Crystal & Space group & Case & Theory & Remark & Result \\
\hline
Mo$_4$Sc$_2$Ge$_5$ & #72 & - & ML-r2SCAN & - & estimated band-gap energy 0.00 eV \\
Mn$_2$SrBaO$_5$ & #123 & - & ML-r2SCAN & - & ΔE$_f$ -2.56 eV atom⁻¹ \\
Co$_6$YbGe$_6$ & #191 & neutral Va$_{Ge}$ defect, germanium-rich environment & ML-r2SCAN & - & energy of formation 1.55 eV \\
MgSiP$_2$ & #122 & (101)-oriented surface & ML-RPBE & - & ΔE$_{ads}$(CO) at the RPBE level -0.54 eV \\
Be$_2$PoSe & #122 & (110)-oriented surface & ML-r2SCAN & - & VBM depth below vacuum 5.41 eV \\
MgSO$_4$·H$_2$O & #15 & (021)-oriented surface & ML-r2SCAN & - & specific surface energy 0.50 J m-2 \\
P4/mmm FePd(100) on Pnnm RuAs2(010) & - & - & ML-r²SCAN+rVV10 with HSE06 band edges & this method failed a lab check & n-SBH 0.00 eV \\
Mg26GeS27 & F-43m & - & ML-r²SCANh & - & estimated band-gap energy 2.96 eV \\
W(110) coating on 4H-structured SiC(10−10) & - & - & ML-r²SCAN+rVV10 with HSE06 band edges & - & n-SBH 1.54 eV \\
ZnS/Al$_{0.125}$Ga$_{0.875}$As$_{0.9375}$Sb$_{0.0625}$, coherently strained to (001)-oriented GaP & - & - & ML-HSE06 + spin-orbit coupling & this method failed a lab check & CBO (Al$_{0.125}$Ga$_{0.875}$As$_{0.9375}$Sb$_{0.0625}$ relative to ZnS) -0.11 eV \\
ZrHf$_2$CaN$_4$ & #11 & - & ML-r2SCAN & - & shear modulus G 165 GPa \\
Lu2MnGe2 & C2/m & - & ML-r2SCAN & - & shear modulus G 63 GPa \\